Surrogate-model predictions

When the copper–sodium complex (Cuᵢ–Naᵢ) in rhombohedral lanthanum aluminum oxide (R3̄c) is calculated with ML-HSE, the binding energy (positive if they attract) (Cu_i(+3) + Na_i(+1) → Cu_i–Na_i(+4)) is -0.23 eV.
We ran surrogate HSE on the oxygen–lithium complex (O_C–Liᵢ) in diamond (carbon) and found that its binding energy (positive if they attract) (O_C(0) + Li_i(+1) → O_C–Li_i(+1)) is 2.09 eV.
When C on La's site next to Ta on La's site in hexagonal La2O3 (P-3m1) is calculated with ML-predicted HSE (remark: shallow levels aren't counted), the transition level below conduction band (-4/-5) is 0.61 eV.
When the carbon–phosphorus complex (C_O–P_Hf) in ferroelectric orthorhombic hafnium dioxide is calculated with estimated HSE (remark: shallow levels aren't counted), the transition level above valence band (+3/-1) is 3.14 eV.
We ran ML-estimated HSE on the fluorine–tellurium complex (F_O–Te_O) in magnesium monoxide (Fm3̄m) (remark: shallow levels aren't counted) and found that its transition level above valence band (+3/+2) is 0.96 eV.
We ran ML-estimated HSE on the silver–lithium complex (Ag_Cu–Liᵢ) in cuprite (dicopper oxide) and found that its binding energy (positive if they attract) (between neutral defects) is 0.18 eV.
We ran ML-HSE on the sodium–oxygen complex (Na_C–Oᵢ) in 4H-carborundum (P6₃mc) (remark: shallow levels aren't counted) and found that its transition level below conduction band (-1/-2) is 0.5 eV.
When the silver–zirconium complex (Ag_Y–Zr_Y) in cubic yttrium(III) oxide is calculated with ML-predicted HSE (remark: shallow levels aren't counted), the transition level above valence band (+2/+1) is 0.31 eV.
We ran ML-HSE on the chlorine–lithium complex (Cl_N–Li_Ga) in wurtzite gallium mononitride (remark: shallow levels aren't counted) and found that its transition level above valence band (+1/0) is 0.36 eV.
We ran ML-predicted HSE on the yttrium–yttrium complex (Y_Zn–Y_Zn) in cubic zinc telluride (remark: shallow levels aren't counted) and found that its transition level below conduction band (+2/0) is 0.45 eV.
When Na on Hf's site next to interstitial F in HfZrO4 (Pc) (an ordered alloy) is calculated with ML-HSE, the binding energy (positive if they attract) (Fermi level at mid-gap) is 0.25 eV.
When Hf on Sc's site next to interstitial Co in cubic Sc2O3 (Ia-3) is calculated with estimated HSE (remark: shallow levels aren't counted), the transition level above valence band (+4/+3) is 0.86 eV.